{"formula": "AgAuPtIn", "sg": "No. 119", "xc": "ML-DFT-r2SCAN", "g(EF) [per eV per atom]": 0.280}